Calculated results with some random noise added

approximate r2SCAN gives the +1 state of mobile interstitial Au in quartz-type GeO2 a migration barrier (along [0 0 1]) of 0.78 eV.

approximate r2SCAN predicts that Al_int in charge state +3 in Sc2O3 [Ia-3] (bixbyite) has a kinetic barrier to long-range diffusion (in all three dimensions) of 1.79 eV.

approximate r2SCAN predicts that migration of interstitial Sb in BN [F-43m] (zinc-blende, charge +3) (remark: r2SCAN's barrier changed by -0.38 eV from the smaller supercell to the larger, so it may not be converged in the cell's size) has a migration enthalpy (in all three dimensions) of 6.42 eV.

approximate HSE06 gives interstitial Zn atoms, q = +2 in rhombohedral LiTaO3 a diffusion barrier (within the (0 0 1) plane) of 1.63 eV.

approximate r2SCAN gives interstitially diffusing H in charge state -1 in bixbyite Y2O3 (remark: The lowest form's or the saddle's largest moves, in the smaller cell and then in HSE06, add up to over 0.8 Å, so HSE06's value is less sure) a diffusion barrier (in all three dimensions) of 1.81 eV.